## P63/mmc Zr(0001) on Cmc21 BaZnF4(010)
ML-r²SCAN+rVV10 results
remark: this method failed a lab check
ideal work of separation: 1.07 J/m2

## CdBe4Se5 in I-4m2, No. 119
ML-r²SCAN+rVV10 results
shear elastic modulus: 39.6 GPa

## Ac2SnBr8 in C2/m, No. 12, (130) facet, from the bulk band edges
ML-HSE06 results
E_vac − E_VBM: 6.80 eV

## Ba2ZrS4 in P21/m, No. 11
ML-r²SCAN+rVV10 results
remark: without LO-TO splitting
highest-frequency Γ mode without LO–TO splitting: 417 cm^-1

## La2Sc2As3 in R3, No. 146
ML-HSE06 results
predicted E_gap: 0.00 eV

## B2 TiTc(111) grown on trigonal PtSe2(0001)
ML-r²SCAN+rVV10 results
remark: this method failed a lab check
ideal work of separation: 2.54 J/m2

## CaZnSe2 in Pmn21, No. 31, Al dopant on a Zn site (Al_Zn)
ML-r²SCAN+rVV10 with HSE06 band edges results
remark: further charges may be stable
transition level ε(+/0) measured from the VBM: 2.52 eV

## MnCuZn in P4mm
ML-r2SCAN results
Drude plasma energy ħΩ_p: 5.81 eV

## AgAsS in Pnma, No. 62, calculated at 300 K
ML-r2SCAN results
lattice thermal conductivity κl in the absence of isotopic disorder: 1.02 W m⁻¹ K⁻¹

## scandium arsenate in I41/amd, No. 141, Sc vacancy (V_Sc) diffusion, ion charge: 3, path: the easiest
ML-HSE06 on a learned potential's paths results
migration energy ΔEm: 2.00 eV

## Ti4Mn3Fe in Pmmm, No. 47
ML-r2SCAN results
Drude plasma energy ħΩ_p: 4.59 eV

## C11H11SO5Zn in P21, No. 4
ML-r²SCAN+rVV10 results
conduction-band effective mass: 6.6 m_e

## Ti4Co5Cu in P4/mmm, No. 123
ML-PBEsol results
intrinsic resistivity at 300 K: 26.5 uOhm cm

## TmScH2S2 in P-6m2, No. 187
ML-r2SCAN results
electronic part of the relative permittivity at the r²SCAN level: 8.1

## amorphous Si0.65Ta0.19Ca0.16O0.613N0.882
ML-r²SCAN with HSE06's shift results
remark: a learned potential made the glass; this method failed a lab check
predicted optical band gap Eg from the Tauc plot: 3.70 eV

## Mg3AlVAg2P2S12 in I4/m, No. 87, diffusion of interstitial S, path: the easiest
ML-HSE06 on a learned potential's paths results
migration energy ΔEm: 0.67 eV

## CrGa15Bi8Sb8 in C2
ML-HSE06 results
predicted E_gap: 0.00 eV

## InCu2 in I4/mmm, No. 139
ML-r2SCAN results
shear elastic modulus: 32.1 GPa

## In2Al3As5 in P6422, No. 181
ML-r2SCAN results
electronic part of the relative permittivity at the r²SCAN level: 10.8

## NbPd3 in I4/mmm, No. 139
ML-r2SCAN results
intrinsic resistivity at 300 K: 12.1 uOhm cm

## Rb2Na3IO6 in C2/m, No. 12
ML-r2SCAN results
hole effective mass mh*: 9.8 m_e

## amorphous Cr0.7Ga0.3O1.15 on Si
ML-r²SCAN with hybrid band edges results
remark: a learned potential made the glass; this method failed a lab check
conduction band offset (insulator minus the semiconductor): 0.79 eV

## Ti2N on InGaP2(110)
ML-r2SCAN results
interfacial energy γ: 0.74 J/m2

## Ca4LaBiTe4 in I4/m, Cr on Ca's site
an ML model of the study of a defect (r²SCAN+rVV10, against HSE06's band edges) results
remark: further charges may be stable
defect formation energy at mid-gap under the most favorable growth conditions: 1.11 eV